Estimates for ideal, clean interfaces

Calculations on a Hf2S(0001)/NaScO2(10-11) junction with surrogate r2SCAN+rVV10 (remark: this method failed a lab check: work of separation) yield a work of separation of 1.84 J m⁻².

Calculations on an Al(110)/PdAs2(110) junction with surrogate r2SCAN+rVV10 yield a work of separation of 1.91 J m⁻².

Calculations on Pnma IrSi(101) on R-3m Y2C(10-14) with surrogate r2SCAN+rVV10 yield a work of separation of 2.81 J m⁻².

With surrogate r2SCAN+rVV10, we obtain for Fddd TiGe2(111) on Fm-3m Al(100) a work of separation of 1.67 J m⁻².

Calculations on Imma BaAg2(121) on Fm-3m CsH(110) with surrogate r2SCAN+rVV10 (remark: this method failed a lab check: work of separation) yield a work of separation of 0.64 J m⁻².

With surrogate r2SCAN+rVV10, we obtain for C2/m NbSb2(10-1) on Fm-3m LuN(100) (remark: this method failed a lab check: work of separation) a work of separation of 0.78 J m⁻².

With surrogate r2SCAN+rVV10, we obtain for an A15 W(100)/In(110) junction a work of separation of 3.03 J m⁻².

Calculations on a PtGe2(010)/Sr3P4(110) junction with surrogate r2SCAN+rVV10 (remark: this method failed a lab check: work of separation) yield a work of separation of 1.23 J m⁻².

Calculations on a Mg(10-10)/ZrTe(11-20) junction with surrogate r2SCAN+rVV10 yield a work of separation of 1.17 J m⁻².

Calculations on a Hf5Te4(110)/RuAl(111) junction with surrogate r2SCAN+rVV10 yield a work of separation of 2.87 J m⁻².

Calculations on a BP(111)B/Ca3SiO(110) junction with surrogate r2SCAN+rVV10 yield a work of separation of 1.71 J m⁻².

With surrogate r2SCAN+rVV10, we obtain for a Ti3AlC2(0001)/Cu3NbS4(110) junction (remark: this method failed a lab check: work of separation) a work of separation of 2.55 J m⁻².

Calculations on a NiCl2(0001)/SnF4(001) junction with surrogate r2SCAN+rVV10 yield a work of separation of 0.14 J m⁻².

Calculations on F-43m GaAs(100) on Pm-3m CsPbCl3(100) with surrogate r2SCAN+rVV10 yield a work of separation of 0.65 J m⁻².

With surrogate r2SCAN+rVV10, we obtain for a Pd4S(001)/Ni(111) junction a work of separation of 3.34 J m⁻².

Calculations on a Zr3Te(110)/Nb3Te(100) junction with surrogate r2SCAN+rVV10 yield a work of separation of 3.63 J m⁻².